Q: What does ML-r²SCAN+D4 give for the GeS3 (001) surface (P21/m)?
A: The ionization energy is 5.56 eV.